Throughout this document, values are a machine-learned model's estimates of what the named functional would produce, not calculations or measurements. Some random noise has been added.

The ML-estimated HSE06 prediction for the binding energy (neutral pair relative to its separate neutral parts, positive if bound) of the nearest-neighbour pair of one vanadium atom in place of a host Ge atom and Pd occupying one Ge site in Ge (Fd-3m) is about 1.55 eV.
ML-estimated HSE06 predicts the binding energy (neutral pair relative to its separate neutral parts, positive if bound) for SiGe (F-43m) containing Zn on the Ge sublattice and substitutional Pt on the Si site as nearest neighbours to be 0.7 eV.
Note that the ML-estimated HSE06 defect-defect binding energy for one Cu atom in an interstitial position directly beside substitutional P in Ge (Fd-3m) (remark: all defects neutral) is about 0.37 eV.
Evaluating the binding energy (neutral pair relative to its separate neutral parts, positive if bound) for Re occupying one Si site paired with one Mn atom in place of a host Si atom at nearest-neighbour distance in SiGe (F-43m) with ML-estimated HSE06 gives 0.37 eV.
